Values estimated by a neural network for known or invented materials (not calculations):

With ML-r2SCAN meta-GGA, we obtain for Ti₇K₂Te₂O₁₃ (#139) a static k value of 24.9.
Calculations on the iridium–copper anti-site defect pair in IrCuSrSi₂ (#119) (charge: 0) with ML-r2SCAN meta-GGA yield a total energy change on exchanging the positions of two nearby atoms of 0.19 eV.
Calculations on the (31-1) surface of AgSe (C2/c) with ML-DFT (PBEsol) yield a WF of 5.25 eV.
Calculations on Rh(111) on KTaO3(110) (cubic perovskite structure) with ML-r²SCAN+rVV10 with HSE06 band edges yield an n-SBH of 0.07 eV.
With ML-r²SCAN+rVV10, we obtain for glassy 29Al₂O₃-51.6HfO₂-19.4ZrO₂ (mol%) (remark: a learned potential made the glass) a formation energy per atom (E_form) of -3.51 eV atom⁻¹.
With ML-r2SCAN meta-GGA, we obtain for Ba2Pt4AuSn3 (P-4m2) a shear modulus μ of 16.3 GPa.
With ML-r2SCAN meta-GGA, we obtain for the Ti₄MgS₈(20-1) surface (#12) a WF of 4.79 eV.
Calculations on TaVO₁₀P₂ (#85) with ML-HSE06 hybrid DFT yield an estimated band-gap energy of 3.24 eV.
With ML-RPBE, we obtain for the GaAl₄GeSi₂(011) surface (#6) a hydrogen adsorption energy calculated with the RPBE functional of -0.27 eV.
With ML-HSE06 hybrid DFT, we obtain for V₂Rb₃I₉ (#4) an electronic part of the relative permittivity (εel) of 4.13.
Calculations on InAgSi₂P₄ (#82) with ML-r2SCAN meta-GGA yield a shear modulus μ of 44.6 GPa.
Calculations on amorphous Al73B21Zr6 oxide with ML-r²SCAN+rVV10 (remark: a learned potential made the glass) yield a formation energy per atom (E_form) of -3.11 eV atom⁻¹.
With ML-r²SCAN+rVV10, we obtain for the cubic NaCl(100)/cubic Ca(111) interface (remark: this method failed a lab check) an interfacial work of separation of 0.36 J m⁻².
Calculations on the WIr/GaN(10-10) interface with ML-r²SCAN with HSE06 band edges (remark: this method failed a lab check) yield an n-SBH of 1.13 eV.
With ML-HSE06 hybrid DFT, we obtain for NiGeO3 (R3c) an estimated band-gap energy of 3.92 eV.
With ML-r2SCAN meta-GGA, we obtain for HgGaPaCl6 (P-31c) an electronic part of the relative permittivity (εel) of 3.65.
With ML-r2SCAN meta-GGA, we obtain for the Tc₂Ga₆GeAs₃(110) surface (#10) a hydrogen adsorption energy calculated with the r²SCAN functional of -0.37 eV.
Calculations on the GaHf₃P(130) surface (#63) with ML-r2SCAN meta-GGA yield a WF of 4.09 eV.
Calculations on glassy Mg₀.₆₉Si₀.₃₁O₁.₀₈₈N₀.₁₄₈ with ML-r2SCAN meta-GGA (remark: a learned potential made the glass) yield an estimated band gap including tail states of 3.27 eV.
Calculations on amorphous Sr70Zr30 oxide with ML-r²SCAN+rVV10 (remark: a learned potential made the glass) yield a Young's modulus (Y) of 66 GPa.
Calculations on the Sc₄SbSeBr₄(12-2) surface (#10) with ML-r2SCAN meta-GGA yield a WF of 3.70 eV.
With an ML model of a dielectric-dependent hybrid + SOC, we obtain for β-Al0.75Ga1.25O3/β-Al1.5In0.25Ga0.25O3 on β-Al0.25Ga1.75O3(010) (remark: this method failed a lab check) a valence-band edge of the first layer above that of the second layer of 0.22 eV.
With ML-r²SCAN+rVV10, we obtain for Cu₂CaTe₂ (#164) an estimated band-gap energy of 1.24 eV.
Calculations on CdₓMg₁₋ₓSe (x = 0.4375)/AlAs₁₋ₓSbₓ (x = 0.0625), (001) orientation, at the in-plane lattice constant of In₀.₃₇₅Al₀.₆₂₅As with ML-HSE06 + SOC (remark: this method failed a lab check) yield a valence-band edge of the first layer above that of the second layer of -1.09 eV.